| crystal | space group | system | theory | remark | result |
|---|---|---|---|---|---|
| monoclinic AlCoAg$_{6}$OF$_{13}$ | P2$_{1}$/c | - | ML-DFT (r2SCAN) | - | G 13.7 GPa |
| a-Sc$_{0.43}$Al$_{0.29}$Hf$_{0.28}$O$_{1.64}$ | - | - | ML-r²SCAN+rVV10 | a learned potential made the glass | formation energy E$_{f}$ -3.62 eV atom⁻¹ |
| orthorhombic strontium yttrium oxide | Cmcm | Y-site vanadium | ML-hybrid DFT (HSE06) | further charges may be stable | (0/−) charge transition level above the VBM 3.80 eV |
| Hf6O | Fddd | (111) surface | ML-DFT (r2SCAN) | - | surface formation energy 2.11 J m⁻² |
| K solute in Pd at 900 K | - | - | ML-DFT (r2SCAN) | - | grain-boundary segregation free energy ΔG$_{seg}$ -0.90 eV |
| tetragonal MgGa$_{2}$GeSb$_{4}$ | I-42m | Ga vacancy migration, ion charge: 3, path: the easiest | ML-r²SCAN on a learned potential's paths | - | migration barrier 1.45 eV |
| monoclinic GaPO$_{4}$·H$_{2}$O | C2/c | - | ML-r²SCAN+U | without LO-TO splitting | ω$_{max}$(Γ) 3275 cm^-1 |
| orthorhombic K$_{2}$MnGeAs$_{6}$ | Ibam | - | ML-hybrid DFT (HSE06) | - | estimated energy gap 1.36 eV |